Estimates from a network trained on simulations (not calculations).

formula; symmetry; method; result
CrBiO₃; R3m; ML-HSE06, on the structure from r2SCAN+U; electronic part of the relative permittivity (εel) 5.88
Pd₂Ce₃O₈; I4/mmm; ML-r2SCAN; electronic part of the relative permittivity (εel) 8.4
LiFeO2; Cmcm; ML-HSE06; electronic part of the relative permittivity (εel) 4.32
C₇H₇BrOS; P-1; ML-r2SCAN; electronic part of the relative permittivity (εel) 3.09
FeBiCa₂O₆; Fm-3m; ML-r2SCANh; electronic part of the relative permittivity (εel) 5.22
SnFe₂Mg₃O₆; P3; ML-PBEsol+U; electronic part of the relative permittivity (εel) 5.35
WBaF₆; C2/m; ML-r2SCAN; ion-clamped dielectric constant (r²SCAN) 2.46
Sc₂GeS₄; Fddd; ML-HSE06; electronic part of the relative permittivity (εel) 8.5
AuCuSeS₃; P2₁/m; ML-r2SCAN; electronic part of the relative permittivity (εel) 12.9
SnBeNa₂S₄; Pmm2; ML-r2SCAN+U and PBEsol+U; electronic part of the relative permittivity (εel) 4.64
Ag2BiScSe4; P2/m; ML-HSE06; electronic part of the relative permittivity (εel) 12.3
edgarbaileyite (Hg₆Si₂O₇); -; ML-HSE06; electronic part of the relative permittivity (εel) 4.92
GeN; Cmc2₁; ML-r2SCAN and r2SCAN+rVV10; electronic part of the relative permittivity (εel) 5.96
WBeO₄; I-4; ML-r2SCAN; ion-clamped dielectric constant (r²SCAN) 2.51
Sr₃SiO; Pnma; ML-r2SCAN; electronic part of the relative permittivity (εel) 11.7
HgSbSO₂; R3; ML-r2SCAN; ion-clamped dielectric constant (r²SCAN) 6.33
Mn3O2(BO3); Pbam; ML-HSE06; electronic part of the relative permittivity (εel) 4.72
Sr₂Ba₂SbAsO; I4mm; ML-r2SCAN and r2SCAN+rVV10; electronic part of the relative permittivity (εel) 7.37
BaNi₂As₂O₈; R-3; ML-HSE06; electronic part of the relative permittivity (εel) 3.34
AuRb₃Si₄; Pmmn; ML-r2SCAN; ion-clamped dielectric constant (r²SCAN) 7.30
Mg₄Hf₃Te₃Se₅O₂; Cm; ML-r2SCAN; electronic part of the relative permittivity (εel) 7.64
ordered AgHg₀.₅Zn₀.₅Cl₂; I-42m; ML-r2SCAN; electronic part of the relative permittivity (εel) 3.90
Mn5Co3Hg2O16; P3121; ML-r2SCAN+U and HSE06; electronic part of the relative permittivity (εel) 6.37
TiLuO₃Cl; C2/m; ML-HSE06; electronic part of the relative permittivity (εel) 4.04